| formula | space group | method | remark | result |
|---|---|---|---|---|
| ZrC (100)/monolayer SnSe2 contact | - | ML-r²SCAN+rVV10 | - | unrelaxed W_sep 0.89 J m⁻² |
| Ba2Mn2Al2MoO10 | No. 148 | ML-r²SCAN+U | without LO-TO splitting | highest Γ-point phonon frequency 869 1/cm |